{"compound": "As₄P₂Sn₂Zn₃", "space_group": "#122", "system": "Al at the Sn position", "method": "ML-DFT-HSE06", "remark": "further charges may be stable", "acceptor ionization energy (0/-1) [eV]": 0.02}